Estimated by a model fitted to DFT

With ML-estimated r2SCAN+rVV10, we obtain for cubic aluminum antimonide (110)/monoclinic PbTi₃O₇(100) a work of separation of 0.7 J/m².

With ML-estimated r2SCAN+rVV10, we obtain for CsCl-type LiTl(111)/cubic cesium fluoride (110) (remark: this method failed a lab check: work of separation) a work of separation of 0.9 J/m².

With ML-estimated r2SCAN+rVV10, we obtain for Pnma TlF3(010) on P3121 Te(10-10) a work of separation of 0.6 J/m².

Calculations on monoclinic niobium triselenide (101̄)/hexagonal cadmium selenide (112̄0) with ML-estimated r2SCAN+rVV10 (remark: this method failed a lab check: work of separation) yield a work of separation of 0.3 J/m².